Approximate values: calculated results with some random noise added.

Note that the approximate HSE06 transition level ε(3+/2+) measured down from the CBM for the Lu_{Hf}–N_{O} center in monoclinic hafnium(IV) oxide (remark: the host may rearrange around Lu_Hf–N_O(+3); the host may rearrange around Lu_Hf–N_O(+2)) is 4.33 eV.
Estimated transition level ε(0/-) measured down from the CBM for Nb on Hf's site next to Y on Hf's site in monoclinic HfO2 (P21/c) (approximate HSE06): about 1.63 eV.
At the approximate HSE06 level, the transition level ε(5+/2+) measured down from the CBM for the C_{O}–Sn_{In} center in cubic diindium trioxide (remark: C_O–Sn_In(+5) may not be converged) is about 0.53 eV.
This section concerns the Ta_{Zr}–O_{i} center in baddeleyite (zirconium(IV) oxide) (remark: Ta_Zr–O_i(-2) is lower with its parts further apart), whose transition level ε(-/2-) measured down from the CBM in approximate HSE06 is about -0.03 eV.
Property: transition level ε(2+/+) measured down from the CBM; system: the C_{O}–C_{O} center in alpha-aluminum(III) oxide (R-3c) (remark: a level of C_O–C_O may be missing); approximate HSE06 value: 4.9 eV.
For a system consisting of B on N's site next to interstitial H in h-BN (P63/mmc) (remark: B_N–H_i(-3) may not be converged; at or just beyond a band edge in HSE06), the approximate HSE06 transition level ε(-/3-) measured down from the CBM is about -0.8 eV.
Using approximate HSE06, we find that the transition level ε(-/2-) measured down from the CBM for the Ge_{Al}–Hf_{Al} center in wurtzite aluminium nitride (P6_3mc) is about 0.20 eV.
Approximate HSE06 | the V_{O}–V_{O} center in monoclinic hafnium(IV) oxide (P2_1/c) | transition level ε(-/2-) measured down from the CBM | 0.4 eV
Approximate HSE06 transition level ε(0/-) measured down from the CBM for the Si_{Al}–V_{La} center in rhombohedral lanthanum aluminium oxide (remark: the host may rearrange around Si_Al–v_La(0)): 4.9 eV.
Here the transition level ε(2+/+) measured down from the CBM for the La_{Hf}–Sr_{Hf} center in ordered Hf0.5Zr0.5O2 (Pc, ordered arrangement of the alloy atoms) (remark: the host may rearrange around La_Hf–Sr_Hf(+2); the host may rearrange around La_Hf–Sr_Hf(+1)) is given by approximate HSE06 as about 5.11 eV.
For reference, the approximate HSE06 donor ionization energy (+/0) for the N_{O}–H_{i} center in quartz-type germanium(IV) oxide is about 4.20 eV.
If you need the transition level ε(-/2-) measured down from the CBM for the Mg_{Ga}–Mn_{Ga} center in hexagonal gallium mononitride, approximate HSE06 gives about 0.2 eV.
The approximate HSE06 result for the transition level ε(-/2-) measured down from the CBM of the N_{O}–N_{O} center in tetragonal rutile tin(IV) oxide is -0.01 eV.
Next is the N_{O}–Cu_{i} center in baddeleyite-type hafnium(IV) oxide (remark: N_O–Cu_i(+5) may not be converged), where approximate HSE06 puts the transition level ε(5+/4+) measured down from the CBM at about 4.0 eV.
With exchange and correlation described by approximate HSE06, the transition level ε(0/-) measured down from the CBM for Mg on Zn's site next to N on O's site in wurtzite ZnO (P63mc) is 0.67 eV.
Note that the approximate HSE06 transition level ε(7+/5+) measured down from the CBM for the N_{O}–W_{Hf} center in ordered Hf0.5Zr0.5O2 (Pc, ordered arrangement of the alloy atoms) (remark: the host may rearrange around N_O–W_Hf(+7); N_O–W_Hf(+7) may not be converged; N_O–W_Hf(+5) may not be converged; a level of N_O–W_Hf may be missing) is about 4.8 eV.
